## CaAl8Ga4O19 (P6_3/mmc)
an ML model of an optimally tuned hybrid with spin-orbit coupling results
estimated band gap: 7.00 eV

## ScVO4 (C2/m), Sc–V antisite pair, charge: 0
ML-r2SCAN results
close anti-site pair energy: 2.25 eV

## Ti6AlSiP (P-3m1), (01-11)-oriented surface
ML-r2SCAN results
electron work function: 3.78 eV

## La2CoPdO6 (C2/m)
ML-r2SCAN+U results
effective mass of holes: 1.67 m₀

## Y2TiO5 (Pnma), Y–Ti antisite pair, charge: 0
ML-r2SCAN results
close anti-site pair energy: 2.98 eV

## Zr3BeSi2Pd3 (Pnma)
ML-r2SCAN results
estimated band gap: 0.00 eV

## Ba6CaH12 (R-3)
ML-HSE06 results
estimated band gap: 0.00 eV

## a-Mo71Ge29
ML-r2SCAN+rVV10 results
remark: a learned potential made the glass
elastic modulus: 164 GPa

## Zn0.5Cd0.5S/Zn0.3125Cd0.6875Se on a (110) GaSb substrate
ML-HSE06 with spin–orbit coupling results
remark: this method failed a lab check
valence band offset (Zn0.5Cd0.5S relative to Zn0.3125Cd0.6875Se): -0.25 eV

## YMg3Zr4 (P4mm)
ML-r2SCAN, from the Fermi surface results
mean intraband plasma frequency: 2.76 eV

## AuScW2O8 (C2/c), Au–W antisite pair, charge: 0
ML-r2SCAN results
close anti-site pair energy: 3.60 eV

## BaZn2CdS11 (P-1)
ML-r2SCAN and r2SCAN+rVV10 results
optical dielectric constant: 5.56